Surrogate-model predictions for known or invented materials:

At the ML-r2SCAN level, amorphous Hf87Al8Sc5 oxide (remark: a learned potential made the glass) shows a static dielectric constant of 19.

According to ML-r²SCAN+rVV10, tantalum nickel sulfide [Cmcm, #63] has a formation energy of -1.1 eV/atom.